Estimated by a model fitted to DFT

| formula | functional | remark | W_sep [J/m^2] |
|---|---|---|---|
| FeAl3Si2(110)/TaN(11-20) (P-62m) interface | ML-estimated r2SCAN+rVV10 | - | 2.19 |
| Pt2Si(100)/NaCl(100) interface | ML-estimated r2SCAN+rVV10 | this method failed a lab check: work of separation | 0.42 |
| HoMg(100)/Re(10-11) interface | ML-estimated r2SCAN+rVV10 | - | 3.72 |
| NiSi(111)/Co2MnGe(110) interface | ML-estimated r2SCAN+rVV10 | - | 3.54 |
| BaTe2(112)/VFeSb(110) interface | ML-estimated r2SCAN+rVV10 | - | 2.02 |
| P-6m2 TaN(10-11) on P63mc CdSe(0001)A | ML-estimated r2SCAN+rVV10 | this method failed a lab check: work of separation | 2.7 |
| F-43m CdS(110) on Fm-3m ScN(100) | ML-estimated r2SCAN+rVV10 | - | 0.55 |
| LaOF(100)/FeAs2(101) interface | ML-estimated r2SCAN+rVV10 | - | 0.87 |
| Sm(0001)/LaTe(100) interface | ML-estimated r2SCAN+rVV10 | - | 1.29 |
| ZrRh3(110)/rhombohedral LaAlO3(10-14) interface | ML-estimated r2SCAN+rVV10 | this method failed a lab check: work of separation | 2.05 |
| Fd-3m YRh2(110) on Cmcm YGe(010) | ML-estimated r2SCAN+rVV10 | - | 3.25 |
| PdCu3(111)/PbSe(100) interface | ML-estimated r2SCAN+rVV10 | this method failed a lab check: work of separation | 1.44 |
| Si(110)/SrAgP(10-10) interface | ML-estimated r2SCAN+rVV10 | - | 1.23 |
| MgCu2(100)/Au(100) interface | ML-estimated r2SCAN+rVV10 | - | 2.9 |
| TlBiS2(0001)/Pd3P2S8(0001) interface | ML-estimated r2SCAN+rVV10 | - | 0.27 |
| ZrSi2(021)/Pt(110) interface | ML-estimated r2SCAN+rVV10 | - | 4.98 |
| SrZrN2(10-14)/Li2S(110) interface | ML-estimated r2SCAN+rVV10 | - | 0.6 |
| rhombohedral MoS2(0001)/GaSb(111)B interface | ML-estimated r2SCAN+rVV10 | - | 0.23 |
| Cr2O3(01-12)/AlGaN2(100) [wurtzite (11-20)] interface | ML-estimated r2SCAN+rVV10 | - | 3.7 |
| P63/mmc V2GaC(0001) on Pnma GeS(100) | ML-estimated r2SCAN+rVV10 | this method failed a lab check: work of separation | 2.95 |
| PtSe2(0001)/BaAg2(112) interface | ML-estimated r2SCAN+rVV10 | - | 1.06 |
| NbSi2(10-10)/ZrAl3(001) interface | ML-estimated r2SCAN+rVV10 | - | 2.88 |
| ZrB12(100)/YGe(001) interface | ML-estimated r2SCAN+rVV10 | - | 2.48 |
| SrZn2P2(0001)/Ba2ZnSb2(110) interface | ML-estimated r2SCAN+rVV10 | - | 0.64 |